Estimates from a network trained on simulations (not first-principles results)

compound  symmetry  system  theory  E_vac − EF [eV]
Sr8Co3Ru3Rh5  Cccm  (001) surface  ML-DFT (r2SCAN)  2.4